The following values are all machine-learning estimates of the named functional's results, rather than calculations or measurements. Some random noise has been added.

For interstitial Zr at the interface between a-Hf0.5Zr0.5O1.45N0.36 and Si(001) (remark: an idealized interface; a learned potential made the glass), the segregation energy at the ML-predicted DFT-r2SCAN level of theory is -4.4 eV.
[ML-predicted DFT-r2SCAN] The interface segregation energy (lowest-energy interface site minus semiconductor bulk site) for the ErSi (CrB type)/Ge(110) heterointerface hosting a single Se atom replacing Ge (remark: an idealized interface) is about -3.4 eV.
The ML-predicted DFT-r2SCAN functional places the interfacial segregation energy (energy at the preferred interface site, taking the semiconductor interior as zero) for F at an interstitial site at the junction of ZrW2 (relaxed from COD 1540828) and Si(110) (remark: an idealized interface) at -1.9 eV.
Next is Na at an interstitial site at the buried interface of ScNi2Ga-covered Si(111) (remark: an idealized interface), where ML-predicted DFT-r2SCAN puts the interfacial segregation energy (energy at the preferred interface site, taking the semiconductor interior as zero) at -0.92 eV.
ML-predicted DFT-r2SCAN energy of segregation (dopant at the optimal interface site minus dopant in the semiconductor) for the Fe_i defect at the Ge(001) face beneath a layer of VSi2 (remark: an idealized interface): -3.5 eV.
Next is N at an interstitial site at the buried interface of TaGe2-covered Si(001) (remark: an idealized interface), where ML-predicted DFT-r2SCAN puts the segregation energy per atom (most stable interface position minus a position inside the semiconductor) at -2.2 eV.
Result for Pt at an interstitial site in the interfacial region of RhSi/Si(001) (remark: an idealized interface), ML-predicted DFT-r2SCAN level, dopant segregation energy (best interface site relative to the semiconductor interior, negative if the interface is preferred): -1.98 eV.
Q: What is the ML-predicted DFT-r2SCAN segregation energy (energy change on moving the dopant from inside the semiconductor to its most stable interface site) for the Y/Ge(001) interface with interstitial Fe (remark: an idealized interface)? A: -2.3 eV.
For an interface between Pt2Ge (Fe2P type) and Si(001) containing the Fe interstitial (remark: an idealized interface), the ML-predicted DFT-r2SCAN best-site segregation energy (interface minus semiconductor interior) is -1.40 eV.
The ML-predicted DFT-r2SCAN number for the bulk-to-interface transfer energy (dopant energy at the best interface site minus that in the semiconductor) of the W interstitial at the SiGe(001) face beneath a layer of Ta2Si (remark: an idealized interface) is about -2.6 eV.
The value we adopt for the ML-predicted DFT-r2SCAN segregation energy (best interface site versus semiconductor bulk, negative values favour pile-up) of the PtGe (MnP type)/Si(111) interface with Mo at an interstitial site (remark: an idealized interface) is -2.2 eV.
System: an interface between TiNi2Ga and SiGe(001) containing interstitial Ru (remark: an idealized interface); functional: ML-predicted DFT-r2SCAN; dopant segregation energy: -2.0 eV.
For reference, the ML-predicted DFT-r2SCAN dopant segregation energy (best interface site relative to the semiconductor interior, negative if the interface is preferred) for a single Mg atom replacing Ge at the interface of a-AlLaO3 on Ge(001) (remark: an idealized interface; a learned potential made the glass) is -2.2 eV.
We consider a single Zn interstitial at the interface of Si(001) with an overlayer of NiAs2 (remark: an idealized interface), for which the ML-predicted DFT-r2SCAN segregation energy is about -2.0 eV.
ML-predicted DFT-r2SCAN predicts the dopant segregation energy for the B interstitial at the interface that Si(001) forms with YGe (remark: an idealized interface) to be -3.1 eV.
The predicted interfacial segregation energy for the Ni interstitial at the junction of TiNi2Ga and Si(001) (remark: an idealized interface), using ML-predicted DFT-r2SCAN, is -1.12 eV.
Our ML-predicted DFT-r2SCAN estimate of the energy of segregation (dopant at the optimal interface site minus dopant in the semiconductor) for a single Bi atom replacing Si sitting between the Gd film and the Si(001) surface (remark: an idealized interface) is -2.0 eV.
